Output of a DFT surrogate (not simulated directly).

Na2Pb3Te6Th (C2/m) by ML-r²SCAN+rVV10 shifted to the HSE06 gap => n∞ 3.21
Ba4O12PdPt3 (C2/m) by ML-r²SCAN shifted to the HSE06 gap => n∞ 2.34
AsCsKLi (P21/m) by ML-r²SCAN+rVV10 shifted to the HSE06 gap => n∞ 2.43
Br6CsLaMg (P2) by ML-r²SCAN+rVV10 shifted to the HSE06 gap => n∞ 1.71
AsBRb3Sb (P21/c) by ML-r²SCAN+rVV10 shifted to the HSE06 gap => n∞ 2.29
Gd6Hg3Na6S19Sn2 (Cmcm) by ML-r²SCAN shifted to the HSE06 gap => n∞ 2.36
CeHf3NpCrH2O14 (C2/m) by ML-r²SCAN shifted to the HSE06 gap => n∞ 2.16
BaLi4NaTe5Y (P-6m2) by ML-r²SCAN+rVV10 shifted to the HSE06 gap => n∞ 2.42
Ge2O6SrZn (R-3) by ML-r²SCAN shifted to the HSE06 gap => n∞ 1.79
strontium sulfate (P21/c) by ML-r²SCAN shifted to the HSE06 gap => n∞ 1.63
CrO4Te (I-4) by ML-r²SCAN+U shifted to the HSE06 gap => n∞ 2.02
HMg3O8RhZn3 (P21/m) by ML-r²SCAN shifted to the HSE06 gap => n∞ 2.04